Properties predicted by machine learning for materials that may not exist

Q: What does ML-r²SCAN+rVV10 give for the ML HfS2/CoSi2(110) interface?
A: The rigid work of separation is 0.5 J/m2.

Q: What does ML-RPBE give for the (11-20) surface of K2TiW3O12 in R-3m?
A: The ΔE_ads(OH) at the RPBE level is 1.2 eV.